Formula, Functional, Remark, Estimated Tauc gap [eV]
amorphous TiO₂-B₂O₃ (molar ratio 78.8:21.2), ML-r2SCAN with HSE06's shift, a learned potential made the glass; this method failed a lab check, 4.1